Estimated by a model fitted to DFT

According to ML-estimated r2SCAN, Bi interstitial [+3] in AlN (P63mc) (wurtzite) has an activation energy for migration of 1.69 eV.

At the ML-predicted HSE06 level, the nearest-neighbour configuration of a vacancy on the Si sublattice and Al occupying one Ge site in SiGe, ordered as zinc blende (the real alloy is random) (remark: shallow levels aren't counted) shows a 0/-1 thermodynamic level (from VBM) of 0.4 eV.

According to surrogate HSE06, the first-neighbour pair formed by Si at a site normally held by Ti and the Si_O substitutional defect in tetragonal SrTiO3 (I4/mcm) (remark: shallow levels aren't counted) has a ε(+6/+4) − E_V of 1.65 eV.

At the ML-predicted r2SCAN level, Mn on interstitial sites with charge 0 in SiC (3C) shows a migration barrier of 2.38 eV.

At the ML-predicted HSE06 level, the 1NN complex of Ag occupying one C site with Au substituting for C in C (Fd-3m) shows a binding energy of the pair in charge state +1 of 5.95 eV.

At the ML-predicted HSE06 level, the first-neighbour pair formed by the S_O substitutional defect and the La-on-Ga substitution in β-Ga2O3 (C2/m) shows a binding energy (positive if they attract) (La_Ga(0) + S_O(+4) → La_Ga–S_O(+4)) of 0.44 eV.

According to ML-HSE06, the first-neighbour pair formed by interstitial Co and an extra Cr atom between lattice sites in diamond cubic Si has a binding energy for E_F pinned at the conduction band's bottom of 0.58 eV.

At the ML-estimated HSE06 level, the B_Ge-Cd_Ge complex in germanium shows a neutral complex dissociation energy of -0.45 eV.